CuCo<sub>2</sub>Fe (#129), (001) face by ML-r2SCAN -> E<sub>surf</sub> 1.97 J m⁻²